ordered ZnSn0.5Si0.5N2 (space group No. 31), Li-for-Sn substitution by ML-r²SCAN with HSE06 band edges (remark: further charges may be stable) -> (0/+) thermodynamic transition level above the valence band edge 0.40 eV